Na11Al2Ga2Ge11ClO9 (Amm2, #38) by ML-r²SCAN+rVV10 shifted to the HSE06 gap => estimated absorption onset energy minus bandgap 0.440 eV
Ni8Ru (I4/mmm, #139) by ML-r²SCAN => N(E_F) 0.89 per eV per atom
MgZrPdIn (F-43m) by ML-r²SCAN => interband contribution to ε_2 at 1 eV 25.8
RbPt2S3 (P-3m1), at 300 K by ML-r²SCAN => median speed of heat-carrying phonons 1.63 km/s